1. orthorhombic ErScO3(001) slab [Ibca]: ML-r2SCAN (remark: 4f levels left out) E_vac − E_VBM 5.2 eV
2. Sr6GaN5 [P63/mcm]: ML-r²SCAN+rVV10 ΔHf -0.8 eV atom⁻¹